Estimates for ideal, clean interfaces

Q: What does ML-r²SCAN+rVV10 give for P63/mmc BN(0001) on P-3m1 SnS2(0001)?
A: The interfacial work of separation is 0.31 J/m^2.

Task: estimate the ML-r²SCAN+rVV10 result for PrPt2(110) (Fd-3m) covered by LiPd(10-11) (P-6m2).
Answer: interfacial work of separation 2.55 J/m^2

Q: What does ML-r²SCAN+rVV10 give for the HfSi2(111)–Zn(0001) interface (remark: this method has passed no lab check, and failed one on pairs that react)?
A: The interfacial work of separation is 1.55 J/m^2.

Task: estimate the ML-r²SCAN+rVV10 result for Ir2P(110) (Fm-3m) covered by Ni(110) (Fm-3m).
Answer: interfacial work of separation 3.77 J/m^2

Q: What does ML-r²SCAN+rVV10 give for GaF3(10-14) (R-3c) covered by Mo3Ge(110) (Pm-3n) (remark: this method failed a lab check: work of separation)?
A: The interfacial work of separation is 1.66 J/m^2.

Task: estimate the ML-r²SCAN+rVV10 result for CuAl2(110) (I4/mcm) covered by ScNi2(111) (Fd-3m).
Answer: interfacial work of separation 4.35 J/m^2

Q: What does ML-r²SCAN+rVV10 give for Fd-3m ZrW2(110) on Fm-3m Al(100)?
A: The interfacial work of separation is 4.33 J/m^2.

Q: What does ML-r²SCAN+rVV10 give for TbZn(110) (Pm-3m) covered by HfB2(10-11) (P6/mmm)?
A: The interfacial work of separation is 2.95 J/m^2.

Q: What does ML-r²SCAN+rVV10 give for CaGe2O5(010) (P-1) covered by Nb(110) (Im-3m) (remark: this method failed a lab check: work of separation)?
A: The interfacial work of separation is 2.5 J/m^2.

Q: What does ML-r²SCAN+rVV10 give for P-6m2 NbN(10-10) on Pm-3n Nb3Te(100)?
A: The interfacial work of separation is 2.95 J/m^2.

Task: estimate the ML-r²SCAN+rVV10 result for the N-terminated Ti3AlN(001)–Cu3Au(111) interface (remark: this method has passed no lab check, and failed one on pairs that react).
Answer: interfacial work of separation 2.68 J/m^2

Q: What does ML-r²SCAN+rVV10 give for Cmcm ScGe2(010) on Pm-3m TmTl(110)?
A: The interfacial work of separation is 2.24 J/m^2.

Q: What does ML-r²SCAN+rVV10 give for the W2C(101)–Pb(001) interface (remark: this method has passed no lab check, and failed one on pairs that react)?
A: The interfacial work of separation is 1.96 J/m^2.

Task: estimate the ML-r²SCAN+rVV10 result for ZnGeN2(010) (Pna21) covered by Nb3Pt(110) (Pm-3n) (remark: this method failed a lab check: work of separation).
Answer: interfacial work of separation 3.38 J/m^2

Task: estimate the ML-r²SCAN+rVV10 result for P-6m2 LiPd(10-10) on P-6m2 NbN(10-11).
Answer: interfacial work of separation 3.36 J/m^2

Task: estimate the ML-r²SCAN+rVV10 result for Pmmn Cu3Sn(100) on Cmcm CaAg(111).
Answer: interfacial work of separation 1.81 J/m^2

Task: estimate the ML-r²SCAN+rVV10 result for P63/mmc Ti2InN(0001) on Cmcm CaTi2O4(021).
Answer: interfacial work of separation 3.32 J/m^2

Task: estimate the ML-r²SCAN+rVV10 result for TaSi2(0001) (P6422) covered by FeAl3Si2(110) (Pbcn).
Answer: interfacial work of separation 3.16 J/m^2

Task: estimate the ML-r²SCAN+rVV10 result for Fm-3m Li2Te(111) on R-3m CaGa2As2(10-14).
Answer: interfacial work of separation 0.6 J/m^2

Task: estimate the ML-r²SCAN+rVV10 result for TiNiSn(110) (F-43m) covered by RbHoSe2(10-14) (R-3m).
Answer: interfacial work of separation 1.12 J/m^2

Task: estimate the ML-r²SCAN+rVV10 result for GdAlO3(110) (Pnma) covered by NdCd(111) (Pm-3m) (remark: this method failed a lab check: work of separation).
Answer: interfacial work of separation 1.87 J/m^2

Q: What does ML-r²SCAN+rVV10 give for Im-3m W(110) on Immm V3B4(112)?
A: The interfacial work of separation is 5.84 J/m^2.

Task: estimate the ML-r²SCAN+rVV10 result for Pm-3n V3Sb(111) on P42/mnm TaO2(110).
Answer: interfacial work of separation 2.9 J/m^2

Task: estimate the ML-r²SCAN+rVV10 result for YPo(100) (Fm-3m) covered by IrGe4(10-10) (P3121).
Answer: interfacial work of separation 1.61 J/m^2

Q: What does ML-r²SCAN+rVV10 give for RbLuSe2(0001) (R-3m) covered by SrCl2(111) (Fm-3m)?
A: The interfacial work of separation is 0.19 J/m^2.

Q: What does ML-r²SCAN+rVV10 give for Hf(10-10) (P63/mmc) covered by Zr2Ni(101) (I4/mcm)?
A: The interfacial work of separation is 3.76 J/m^2.

Task: estimate the ML-r²SCAN+rVV10 result for RbN3(101) (I4/mcm) covered by MnO2(110) (P42/mnm).
Answer: interfacial work of separation 0.94 J/m^2

Q: What does ML-r²SCAN+rVV10 give for Pm-3m Ni3Si(110) on Imma Zn2SnO4(010) [spinel (110)] (remark: this method failed a lab check: work of separation)?
A: The interfacial work of separation is 2.96 J/m^2.

Q: What does ML-r²SCAN+rVV10 give for HoN(100) (Fm-3m) covered by Al(111) (Fm-3m) (remark: this method failed a lab check: work of separation)?
A: The interfacial work of separation is 1.53 J/m^2.

Q: What does ML-r²SCAN+rVV10 give for WTe2(001) (Pmn21) covered by Pd2B(110) (Pnnm)?
A: The interfacial work of separation is 0.96 J/m^2.

Task: estimate the ML-r²SCAN+rVV10 result for MoO3(100) (Pnma) covered by ThN(111) (Fm-3m) (remark: this method failed a lab check: work of separation).
Answer: interfacial work of separation 5.53 J/m^2

Q: What does ML-r²SCAN+rVV10 give for K(100) (Im-3m) covered by TiRu(111) (Pm-3m)?
A: The interfacial work of separation is 1.28 J/m^2.